Estimated by a model fitted to DFT

Within surrogate r²SCAN+rVV10, a film of RuAl (110) on Er (0001) is found to have an ideal work of separation (W$_{sep}$) of 3.82 J m-2.

a film of Fe$_3$Al (111) on Re (0001) was studied in surrogate r²SCAN+rVV10, where its ideal work of separation (W$_{sep}$) equals 4.21 J m-2.

P213 RhSi(100) on Fm-3m Al(100) was studied in surrogate r²SCAN+rVV10, where its ideal work of separation (W$_{sep}$) equals 2.62 J m-2.

Within surrogate r²SCAN+rVV10, a film of BaMoO$_3$ (100) on LaP (100) (remark: this method failed a lab check: work of separation) is found to have an ideal work of separation (W$_{sep}$) of 1.41 J m-2.

Within surrogate r²SCAN+rVV10, R-3m Ca2PI(0001) on F-43m ZnTe(110) is found to have an ideal work of separation (W$_{sep}$) of 0.15 J m-2.

Within surrogate r²SCAN+rVV10, Fm-3m Co2FeSi(110) on Fm-3m CoSi2(110) is found to have an ideal work of separation (W$_{sep}$) of 3.96 J m-2.

Fd-3m YIr2(111) on P63/mmc Ru(0001) was studied in surrogate r²SCAN+rVV10, where its ideal work of separation (W$_{sep}$) equals 3.96 J m-2.

Within surrogate r²SCAN+rVV10, a film of ZrSi$_2$ (010) on La$_2$BiO$_2$ (101) is found to have an ideal work of separation (W$_{sep}$) of 1.88 J m-2.

a film of LaRh (001) on ZrSi$_2$ (021) was studied in surrogate r²SCAN+rVV10, where its ideal work of separation (W$_{sep}$) equals 2.7 J m-2.

Within surrogate r²SCAN+rVV10, P6/mmm ScB2(11-20) on Fd-3m YIr2(100) is found to have an ideal work of separation (W$_{sep}$) of 4.51 J m-2.

a film of Cs (110) on hexagonal BN (0001) was studied in surrogate r²SCAN+rVV10 (remark: this method failed a lab check: work of separation), where its ideal work of separation (W$_{sep}$) equals 0.26 J m-2.

a film of NbSb$_2$ (10$\bar{1}$) on Mo$_3$Si (110) was studied in surrogate r²SCAN+rVV10, where its ideal work of separation (W$_{sep}$) equals 3.23 J m-2.

Within surrogate r²SCAN+rVV10, a film of Re (10$\bar{1}$1) on LaPb$_3$ (110) is found to have an ideal work of separation (W$_{sep}$) of 2.52 J m-2.

Within surrogate r²SCAN+rVV10, I4/mmm TiAl3(112) on Pm-3m K3OI(100) (remark: this method failed a lab check: work of separation) is found to have an ideal work of separation (W$_{sep}$) of 1.86 J m-2.

Within surrogate r²SCAN+rVV10, a film of WSi$_2$ (110) on AgAuF$_4$ (112) (remark: this method failed a lab check: work of separation) is found to have an ideal work of separation (W$_{sep}$) of 2.67 J m-2.

Within surrogate r²SCAN+rVV10, a film of ScAs (100) on LaCu$_2$ (0001) is found to have an ideal work of separation (W$_{sep}$) of 1.63 J m-2.

a film of CuAlS$_2$ (110) on InTaO$_4$ (010) was studied in surrogate r²SCAN+rVV10, where its ideal work of separation (W$_{sep}$) equals 1.17 J m-2.

Within surrogate r²SCAN+rVV10, a film of BaMg$_2$P$_2$ (0001) on monoclinic BiVO$_4$ (010) is found to have an ideal work of separation (W$_{sep}$) of 1.23 J m-2.

a film of Ti$_3$Se$_4$ (10$\bar{1}$0) on BaBr$_2$ (100) was studied in surrogate r²SCAN+rVV10 (remark: this method failed a lab check: work of separation), where its ideal work of separation (W$_{sep}$) equals 0.64 J m-2.

Within surrogate r²SCAN+rVV10, Fm-3m Th(110) on P63/mmc V2GaC(10-10) is found to have an ideal work of separation (W$_{sep}$) of 2.54 J m-2.

Within surrogate r²SCAN+rVV10, LaCrO3 (100) covered by Rb2S (110) is found to have an ideal work of separation (W$_{sep}$) of 0.95 J m-2.

Fm-3m Pt(110) on Pbcn FeAl3Si2(001) was studied in surrogate r²SCAN+rVV10, where its ideal work of separation (W$_{sep}$) equals 5.76 J m-2.

Within surrogate r²SCAN+rVV10, a film of tetragonal YSi$_2$ (001) on Zr$_5$Ge$_3$ (10$\bar{1}$0) is found to have an ideal work of separation (W$_{sep}$) of 3.26 J m-2.

Within surrogate r²SCAN+rVV10, a film of NdRhO$_3$ (100) on HfO$_2$ (010) [Pbca] is found to have an ideal work of separation (W$_{sep}$) of 2.35 J m-2.

Within surrogate r²SCAN+rVV10, a film of Ru$_5$Si$_3$ (110) on MgGeP$_2$ (110) (remark: this method failed a lab check: work of separation) is found to have an ideal work of separation (W$_{sep}$) of 2.99 J m-2.

P63/mmc Ru(10-10) on Pm-3m YMg(100) was studied in surrogate r²SCAN+rVV10, where its ideal work of separation (W$_{sep}$) equals 3.83 J m-2.

a film of HfRu (100) on ScB$_2$ (11$\bar{2}$0) was studied in surrogate r²SCAN+rVV10, where its ideal work of separation (W$_{sep}$) equals 4.62 J m-2.

a film of Pd$_{20}$Te$_7$ (01$\bar{1}$2) on InGaP$_2$ (100) [zincblende (110)] was studied in surrogate r²SCAN+rVV10 (remark: this method failed a lab check: work of separation), where its ideal work of separation (W$_{sep}$) equals 1.77 J m-2.

Within surrogate r²SCAN+rVV10, a film of NiGe (101) on TlBiS$_2$ (0001) (remark: this method failed a lab check: work of separation) is found to have an ideal work of separation (W$_{sep}$) of 0.63 J m-2.

Within surrogate r²SCAN+rVV10, a film of ScAl$_3$ (110) on Nb$_3$Si$_2$ (110) is found to have an ideal work of separation (W$_{sep}$) of 3.48 J m-2.

Pm-3m Sc3InN(100) on Pnma NdBO3(101) was studied in surrogate r²SCAN+rVV10 (remark: this method failed a lab check: work of separation), where its ideal work of separation (W$_{sep}$) equals 1.37 J m-2.

a film of Zn$_2$PN$_3$ (100) on Ca$_2$Al$_2$O$_5$ (010) was studied in surrogate r²SCAN+rVV10, where its ideal work of separation (W$_{sep}$) equals 1.38 J m-2.